All results below come from a machine-learned surrogate that estimates what the named method would give; none is a calculation or measurement. Some random noise has been added.

ML-r2SCAN | a single Be atom replacing Si at the interface of CaSi on Si(110) (remark: an idealized interface) | best-site segregation energy | -1.17 eV
Result for the Li-on-Ge substitution with the Mg_Ge substitutional defect as its nearest neighbour in SiGe, ordered as zinc blende (the real alloy is random), ML-HSE06 level, neutral-pair binding energy (positive when the pair is more stable than its separate neutral parts): about 2.0 eV.
For the defect-pair binding energy (all species neutral, positive for attraction) for bulk hexagonal BN containing interstitial Cu and a single Si atom replacing N as nearest neighbours, the ML-HSE06 value is 4.08 eV.
The ML-HSE06 number for the pair dissociation energy (energy needed to split the neutral pair into isolated neutral defects) of the first-neighbour pair formed by the Cl_Ge substitutional defect and one Sr atom in place of a host Ge atom in Ge (Fd-3m) is 3.10 eV.
System: Li at an interstitial site at the interface between TiSb and SiGe(001) (remark: an idealized interface); functional: ML-r2SCAN; interfacial segregation energy: -0.9 eV.
In the ML-r2SCAN+rVV10 description of an overlayer of Ru(0001) on Zr-ended CaZrO3(010) (orthorhombic perovskite structure) with 7.3 Cl atoms per square nanometre at the buried interface (remark: this method failed a lab check: a work of adhesion's change between two substrates), the work of separation (relaxed separated slabs minus the joined interface, per unit area, with the impurity on its preferred side) is 0.8 J/m2.
In the ML-r2SCAN description of Cu at an interstitial site located at the Si3Ge(001)/amorphous Y2Zr2O7 boundary (remark: an idealized interface; a learned potential made the glass), the segregation energy (negative when the best interface site is more stable than a site inside the semiconductor) is -0.1 eV.
With exchange and correlation described by ML-r2SCAN, the interfacial dopant segregation energy for Mg on the Ge sublattice at the interface of Ge(111) with an overlayer of La (remark: an idealized interface) is -3.0 eV.
When Cu(001) on MgCO3(10-14) (calcite structure) with B at 11.9 atoms per nm² trapped beneath the film (remark: this method failed a lab check: a work of adhesion's change between two substrates) is treated with ML-r2SCAN+rVV10, the relaxed work of adhesion is 0.23 J/m2.
Here the incremental interstitial binding energy for the complex formed when an extra H atom between lattice sites joins the vacancy-centred SeV cluster in Si (remark: all defects neutral) is given by ML-HSE06 as 2.36 eV.
